Read every value below as a machine-learned estimate of what the stated method would give, not as a calculation or measurement. Some random noise has been added.

Within the ML-predicted r2SCAN+rVV10 approximation, the work of separation for the Cu(111)/In2O3(0001) (corundum structure) boundary decorated with 2.5 atoms of Cr per square nanometre (remark: this method failed a lab check: a work of adhesion's change between two substrates) takes the value about 1.3 J/m².
Here the association energy (energy released on pairing, with all species neutral) for a single N interstitial paired with N occupying one P site at nearest-neighbour distance in InP (F-43m) is given by ML-predicted HSE06 as 0.7 eV.
Within ML-predicted HSE06, the defect-defect binding energy for the nearest-neighbour configuration of N occupying one Se site and interstitial Li in WSe2 (P63/mmc) (remark: all defects neutral) comes to 2.3 eV.
Applied to ζ-Fe2N-type Mo2C(111) coated with Bi(0001), with H impurities at 4.1e14 cm⁻² at the boundary (remark: not checked against measurements), ML-predicted r2SCAN gives the relaxed separation work as 0.9 J/m2.
With the ML-predicted HSE06 functional, the neutral binding energy (referenced to the two isolated neutral defects, positive if pairing is favoured) for Re on the In sublattice and Y on the In sublattice in adjacent positions in the InP lattice works out to 0.2 eV.
System: the defect in silicon made by adding a single Cr interstitial to a vacant site bordered by one Sn in substitutional positions (remark: all defects neutral); functional: ML-predicted HSE06; stepwise interstitial binding energy: 2.27 eV.
What does ML-predicted r2SCAN give for the relaxed interfacial work of separation of Ru(0001) in contact with C-ended WC(0001) (tungsten carbide structure) across an interface containing P at 6.2 atoms per nm² (remark: not checked against measurements)? 1.53 J/m2.
The ML-predicted HSE06 data give the binding energy (neutral pair relative to its separate neutral parts, positive if bound) for a defect pair in Si3N4 (P63/m) with a single Pd interstitial next to Li at an interstitial site as about 1.7 eV.
For the Rh(001)/polar orthorhombic hafnia-type HfO2(100) boundary decorated with N at an areal density of 2.0 nm^-2 (remark: not checked against measurements), the relaxed work of separation (impurity left on the energetically preferred surface) expected from ML-predicted r2SCAN is 0.7 J/m2.
The ML-predicted r2SCAN number for the energy of segregation (dopant at the optimal interface site minus dopant in the semiconductor) of LaZn4 on Si(001) with a single Fe interstitial at the interface (remark: an idealized interface) is -2.27 eV.
